For comparison, PrCo1.8Sb0.75As1.25 has an ML-estimated longitudinal sound velocity of 4.59 km/s.

For comparison, divanadium nitride (V$_2$N) has an ML-estimated longitudinal sound velocity of 8.3 km/s.